Surrogate-model predictions for materials that may not exist

Calculations on an Im-3m Li(110)/I4/mmm WSi$_{2}$(101) stack with ML-r²SCAN+rVV10 (remark: this method failed a lab check) yield a work of separation of 2.35 J/m².